Machine-learning estimates:

Calculations on β-Al1.25Ga0.75O3/β-In0.25Ga1.75O3 on β-Al0.5Ga1.5O3(001) with an ML model of a dielectric-dependent hybrid+SOC (remark: this method failed a lab check) yield an electron barrier from the first layer into the second of -1.35 eV.
Calculations on Hf (0001)/monolayer antimonene with ML-r²SCAN+rVV10 yield a unrelaxed work of separation of 1.93 J/m².
Calculations on SrCoMnN2 (P-1) with ML-r2SCAN meta-GGA yield an estimated band gap of 0.00 eV.
Calculations on Te81Sb15Ge4 glass with ML-r²SCAN+rVV10 (remark: a learned potential made the glass) yield a density of 5.79 g/cm³.
With ML-r2SCAN meta-GGA, we obtain for a-SiO2/a-HfO2 (oxide layer: 75% Ac + 25% Be) (remark: a learned potential made the glass; this method failed a lab check; the HfO2 is largely crystalline) a threshold shift of -0.493 V.
With ML-r2SCAN meta-GGA, we obtain for Dy6TlSi2 (Immm) (remark: 4f levels left out) an estimated band gap of 0.00 eV.
With ML-r²SCAN+rVV10, we obtain for the neutral zinc vacancy in Mg2Zn2Hg2Se3S3 (Cc) (in the zinc-rich limit) a formation energy of 3.69 eV.
Calculations on the (101) surface of La2Ga (I4/mcm) with ML-r2SCAN meta-GGA yield a surface energy of 0.84 J/m².
With ML-r²SCAN+rVV10, we obtain for the (100) SBrCl surface (P21/c) an ionization potential of 6.56 eV.
With ML-r²SCAN+rVV10 with HSE06 band edges, we obtain for an orthorhombic IrSi (101) contact on TiO2 (100) [P42/mnm] (remark: this method failed a lab check) an electron barrier of 0.48 eV.
With ML-r2SCAN meta-GGA, we obtain for La2PtCu2 (Immm) a plasma frequency of 3.74 eV.
Calculations on La2YScO6 (C2) with ML-r²SCAN+rVV10 yield a formation energy of -3.82 eV per atom.
With ML-r2SCAN meta-GGA, we obtain for CdSe (0001) covered by LaGe an interface energy of -1.61 J/m².
With ML-r2SCAN meta-GGA, we obtain for Ba3Ti6O12N2 (P21/c) (at 300 K) an isotopically pure lattice thermal conductivity of 1.98 W/(m K).
Calculations on the (11-20) BaAg4Au surface (P-6m2) with ML-r2SCAN meta-GGA yield a work function of 3.60 eV.
With ML-r2SCAN meta-GGA, we obtain for V6TeSN (I4mm) a plasma frequency of 2.60 eV.